Output of a DFT surrogate:

Q: What does ML-HSE06 hybrid DFT give for the (001) surface of BaNi2Si2O7 in Cmcm (from the bulk band edges)?
A: The ionization potential (IP) is 6.43 eV.

Task: estimate the ML model of a dielectric-dependent hybrid with spin–orbit coupling result for β-Al0.75In0.5Ga0.75O3/β-Al0.25Ga1.75O3 on β-Al1.25In0.25Ga0.5O3(001) (remark: this method failed a lab check).
Answer: band offset CBM(β-Al0.25Ga1.75O3) − CBM(β-Al0.75In0.5Ga0.75O3) 0.21 eV

Task: estimate the ML-r2SCAN meta-GGA result for orthorhombic Ni2Au2In in Imma.
Answer: predicted E_gap 0.00 eV

Task: estimate the ML-HSE06 hybrid DFT result for the (110) surface plane of tetragonal K3W2N5 in I41 (from the bulk band edges).
Answer: ionization potential (IP) 4.25 eV

Task: estimate the ML-r2SCAN meta-GGA result for non-crystalline Ti55N45 (remark: a learned potential made the glass).
Answer: ρ 4.68 g/cm3

Q: What does ML-r2SCAN+rVV10 with HSE06 band edges give for Zr(0001) deposited on Sr2Si(001) (remark: this method failed a lab check)?
A: The ΦBn is 0.30 eV.

Task: estimate the ML-r2SCAN+rVV10 with HSE06 band edges result for RbSmSe2(0001) covered by YCuO2(11-20) (remark: 4f levels left out).
Answer: band offset VBM(YCuO2) − VBM(RbSmSe2) -1.76 eV

Task: estimate the ML-r2SCAN meta-GGA result for cubic Cs2CaZnCl6 in Fm-3m.
Answer: r2SCAN electronic dielectric constant 2.93

Task: estimate the ML-r2SCAN meta-GGA result for a Pb3Nb gate electrode on a-HfO2 (remark: a learned potential made the glass; this method failed a lab check).
Answer: effective work function 4.13 eV

Task: estimate the ML-HSE06 hybrid DFT result for non-crystalline Si10Sb9Te81 (remark: a learned potential made the glass).
Answer: predicted gap without tail states 1.27 eV

Task: estimate the ML-r2SCAN+rVV10 result for rhombohedral YCd2SbO6 in R3.
Answer: ΔHf -2.13 eV atom⁻¹

Q: What does ML-r2SCAN meta-GGA give for orthorhombic Ca3Sc3Al4Fe2Cu3Se17 in Cmcm?
A: The electron band mass is 5.5 m_0.